# Learned estimates of DFT results for materials that may not exist (not simulated directly)

When a crystalline Ti₃Ru electrode on amorphous HfO₂, interfacial oxygen 7 nm⁻² is calculated with ML-r²SCAN (remark: a learned potential made the glass), the unrelaxed work of separation is 3.93 J/m².